Neither calculated nor measured, every value below is a machine-learned model's estimate of what the named method would find. Some random noise has been added.

The ML-predicted HSE06 number for the total cluster binding energy of the ZnAlV complex in diamond cubic Si (Fd-3m) (remark: all defects neutral) is 3.5 eV.
Turning to a nearest-neighbor V_Al–Cu_Al pair in alpha-Al2O3 (#167), the ML-predicted HSE06 binding energy (positive if they attract) (between neutral defects) amounts to 0.71 eV.
As for a film of Os(0001) on Pd₂Si(112̄1) with 1.9e14 Cl atoms per square centimetre at the interface (remark: this method has passed no lab check, and failed one on pairs that react), the work of separation after relaxation with ML-predicted r2SCAN+rVV10 comes out at 2.6 J/m².
If ML-predicted HSE06 is used for the complex formed by a Hf interstitial defect and a F-on-O substitution (Hf_i–F_O) in anatase TiO2, the resulting association energy (neutral defects, > 0 is attractive) is -0.5 eV.
At the ML-predicted HSE06 level, the E_bind (neutral defects, positive if bound) for an Ag–Zr defect pair (Ag_Zn–Zr_i) in wurtzite ZnO is 3.60 eV.
The table lists the ML-predicted r2SCAN relaxed interfacial work of separation for Au(111) on Mo-ended Mo₃Si(001) with 1/2 ML of Cl where the two meet (remark: not checked against measurements) as 0.01 J/m².
The pair binding energy (> 0 is attractive) for neutral pair from neutral constituents for interstitial Ru next to interstitial Ru in diamond-cubic Ge (Fd-3m), according to ML-predicted HSE06, is 1.13 eV.
For P_As–Si_B in zinc-blende boron arsenide, the ML-predicted HSE06 binding energy (positive if they attract) (between neutral defects) is 0.7 eV.
Applied to an overlayer of Cr(110) on La₂O₃(0001) with 0.17 ML of Si at the buried interface (remark: this method failed a lab check: a work of adhesion's change between two substrates), ML-predicted r2SCAN+rVV10 gives the relaxed separation work as 1.22 J/m².
ML-predicted HSE06 | the Ge_Si–Ruᵢ center in Si | binding energy (positive if they attract) (between neutral defects) | -0.3 eV
For a system consisting of Pd_i-Cu_i in alpha-Al2O3 (#167), the ML-predicted HSE06 binding energy of the complex (positive means attraction) for neutral defects is 1.4 eV.
We report the ML-predicted r2SCAN segregation energy per dopant atom for interstitial Ta at the a-Ga₀.₇La₀.₃O₁.₅/Si(001) interface (remark: an idealized interface; a learned potential made the glass) as about 0.49 eV.
The ML-predicted HSE06 data give the binding energy Eb for neutral defects (isolated defects minus complex) for substitutional F on the Ge site next to B in an interstitial position in zinc-blende Si₀.₅Ge₀.₅ (F-43m, alloy in an ordered configuration) as 4.09 eV.
If ML-predicted HSE06 is used for the Cl(O)-Fe(Cu) associate in cuprite Cu₂O, the resulting complex binding energy for neutral pair from neutral constituents (> 0 is attractive) is 0.3 eV.
When an interstitial Na atom at the interface of TiB₂ on Si(111) (remark: an idealized interface) is treated with ML-predicted r2SCAN, the segregation energy (minimum dopant energy over interface sites minus its energy within the semiconductor) is -0.4 eV.
In ML-predicted r2SCAN+rVV10, the relaxed work of separation associated with K(110) deposited over a sheet density of 9.1e14 N atoms per cm² on MoC(101̄1) (remark: this method has passed no lab check, and failed one on pairs that react) is 1.82 J/m².
In the ML-predicted HSE06 description of Hf on Ga's site next to interstitial Hf in CuAu-I ordered InGaAs2 (P-4m2, an ordered alloy), the binding energy (positive if they attract) (between neutral defects) is about 0.3 eV.
